Machine-learning estimates, not calculations

| Formula | Symmetry | System | Theory | Result |
|---|---|---|---|---|
| β-Si3N4 | - | yttrium incorporated on the silicon sublattice paired with beryllium at an interstitial site (Y_Si–Be_i) | estimated HSE06 | complex binding energy (neutral defects, positive means attraction) 3.41 eV |
| CuAu-I ordered InGaAs2 | P-4m2 | Be on In's site next to Sn on In's site, an ordered alloy | ML-HSE06 | complex binding energy (Be_In′ + Sn_In^{•} ⇌ (Be_In-Sn_In)^{×}, positive means attraction) 0.24 eV |
| monoclinic ZrO2 | No. 14 | tellurium incorporated on the oxygen sublattice paired with titanium incorporated on the zirconium sublattice (Te_O–Ti_Zr) | ML-predicted HSE06 | complex binding energy (Fermi level in the middle of the gap, positive means attraction) 0.98 eV |
| 4H-SiC | - | beryllium at an interstitial site paired with fluorine at an interstitial site (Be_i–F_i) | surrogate HSE06 | complex binding energy (Be_i^{×} + F_i′ ⇌ (Be_i-F_i)′, positive means attraction) 0.61 eV |
| wurtzite AlN | No. 186 | antimony incorporated on the aluminum sublattice paired with zirconium incorporated on the aluminum sublattice (Sb_Al–Zr_Al) | estimated HSE06 | complex binding energy (Fermi level in the middle of the gap, positive means attraction) -1.01 eV |
| HfSiO4 | I41/amd | Ag on Hf's site next to Mg on Si's site | ML-HSE06 | complex binding energy (Ag_Hf′′′ + Mg_Si′′ ⇌ (Ag_Hf-Mg_Si)′′′′′, positive means attraction) -1.79 eV |
| diamond-cubic Ge | No. 227 | oxygen at an interstitial site paired with oxygen at an interstitial site (O_i–O_i) | ML-HSE06 | complex binding energy (neutral defects, positive means attraction) 0.6 eV |
| wurtzite GaN | P63mc | Cd on Ga's site next to Hf on Ga's site | ML-estimated HSE06 | complex binding energy (neutral defects, positive means attraction) 3.29 eV |